Estimated by a model fitted to DFT

According to ML-r²SCAN+rVV10, V(110) on a B-ended ScB2(11−21) (aluminium diboride structure) substrate (remark: this method has passed no lab check, and failed one on pairs that react) has an ideal work of separation (W_sep) of 5.3 J m-2.
According to ML-r²SCAN+rVV10, P42/mnm V8N(110) on I-42m Cu2CdGeTe4(110) (remark: this method failed a lab check: work of separation) has a separation work of 2.9 J m-2.
At the ML-r²SCAN+rVV10 level, Os(0001) on ZrO2(210) (polar orthorhombic hafnia structure) (remark: this method failed a lab check: a work of adhesion's change between two substrates) shows an ideal work of separation (W_sep) of 1.9 J m-2.
According to ML-r²SCAN+rVV10, P2_1/c Pb2O3(100) with a P6_3/mcm Zr5Si3(10-10) overlayer (remark: this method failed a lab check: work of separation) has a separation work of 3.9 J m-2.
According to ML-r²SCAN+rVV10, R-3 CaSnO3(10-14) with a Fm-3m Yb(111) overlayer (remark: this method failed a lab check: work of separation) has a separation work of 2.3 J m-2.
At the ML-r²SCAN+rVV10 level, P6_3/mcm Sc5Si3(0001) with a P-3m1 Co2AlSi2(0001) overlayer shows a separation work of 3 J m-2.
According to ML-r²SCAN+rVV10, Pm-3m ScPd3(100) on Cmcm V2B3(010) has a separation work of 3.9 J m-2.
According to ML-r²SCAN+rVV10, P4_12_12 TeO2(110) with a P2/c GdTaO4(010) overlayer has a separation work of 0.6 J m-2.
At the ML-r²SCAN+rVV10 level, R-3m CaCN2(11-20) with an I4/mmm In(110) overlayer (remark: this method failed a lab check: work of separation) shows a separation work of 0.5 J m-2.
According to ML-r²SCAN+rVV10, Pnma CuSbS2(001) with a P2_1/c ZrO2(110) overlayer has a separation work of 0.6 J m-2.
At the ML-r²SCAN+rVV10 level, P63/mcm Hf5Si3(10-10) on Cmcm TlI(001) (remark: this method failed a lab check: work of separation) shows a separation work of 1.4 J m-2.
According to ML-r²SCAN+rVV10, P-4m2 CdZnTe2(100) [zincblende (110)] with a Fm-3m ZrO2(110) overlayer has a separation work of 0.7 J m-2.
According to ML-r²SCAN+rVV10, Fm-3m Pt(111) with a R-3m HgIn(01-12) overlayer has a separation work of 2.9 J m-2.
At the ML-r²SCAN+rVV10 level, C2/m Pt3Si(10-1) with a P-6m2 MoP(0001) overlayer shows a separation work of 4.3 J m-2.
At the ML-r²SCAN+rVV10 level, P6_3/mmc Na3Sb(0001) with a P6_3mc PbI2(0001) [4H polytype] overlayer shows a separation work of 0.3 J m-2.
At the ML-r²SCAN+rVV10 level, Fm-3m NaF(100) with a Pm-3m VIr3(110) overlayer (remark: this method failed a lab check: work of separation) shows a separation work of 0.7 J m-2.